Output of a DFT surrogate for possibly hypothetical materials

ML-r2SCAN run on CuMoO3 [P-1, triclinic], (100) face finished: E_vac − E_VBM = 5.1 eV
ML-r²SCAN+rVV10 run on CrO3 [P2_1/m, monoclinic] finished: elastic shear modulus = 21 GPa